Machine-learning estimates, not calculations

- Zr5Si3(10-11)/cubic CdS(110) stack: estimated r2SCAN+rVV10 (remark: this method failed a lab check: work of separation) ideal work of separation (W_sep) 2.18 J/m²
- Si(110)/Cu3TaS4(110) stack: estimated r2SCAN+rVV10 ideal work of separation (W_sep) 1.12 J/m²
- Pd(111)/O-terminated PtCoO2(0001): estimated r2SCAN+rVV10 (remark: this method has passed no lab check, and failed one on pairs that react) separation work 2.88 J/m²
- P6/mmm ThIr5(11-21) on R-3c Ni3C(01-12): estimated r2SCAN+rVV10 ideal work of separation (W_sep) 4.6 J/m²
- PdTe(10-10)/KErS2(10-14) stack: estimated r2SCAN+rVV10 (remark: this method failed a lab check: work of separation) ideal work of separation (W_sep) 0.4 J/m²
- Ti2O(10-10)/TiO2(100) (P4_2/mnm) stack: estimated r2SCAN+rVV10 (remark: this method failed a lab check: work of separation) ideal work of separation (W_sep) 4.51 J/m²
- MoB(001)/AlGaN2(010) [wurtzite (10-10)] stack: estimated r2SCAN+rVV10 (remark: this method failed a lab check: work of separation) ideal work of separation (W_sep) 2.13 J/m²
- In(101)/LaOCl(001): estimated r2SCAN+rVV10 (remark: this method failed a lab check: a work of adhesion's change between two substrates) separation work 0.29 J/m²
- Pnma Cr3C(001) on P63/mmc Re(0001): estimated r2SCAN+rVV10 ideal work of separation (W_sep) 6.05 J/m²
- Ta6S(001)/TiSi2(010) (Cmcm) stack: estimated r2SCAN+rVV10 ideal work of separation (W_sep) 4.1 J/m²
- Fm-3m Rh(110) on P63/mcm Hf5Si3(10-10): estimated r2SCAN+rVV10 ideal work of separation (W_sep) 5.99 J/m²
- Hf(10-10)/Zn(0001) stack: estimated r2SCAN+rVV10 ideal work of separation (W_sep) 2.87 J/m²